- Sc2O3 (Pnma), neutral O vacancy defect (VO), O-rich: ML-r2SCAN defect formation enthalpy ΔH_f 5.74 eV